Properties predicted by machine learning for possibly hypothetical materials (not calculations)

We ran ML-r2SCAN+rVV10 on triclinic C9H12BIrO5 (No. 2) and found that its electron effective mass is 5.9 electron masses.
When Sn(110)/CaMg2N2(0001) is calculated with ML-r2SCAN+rVV10 with HSE06 band edges (remark: this method failed a lab check), the electron barrier is 2.37 eV.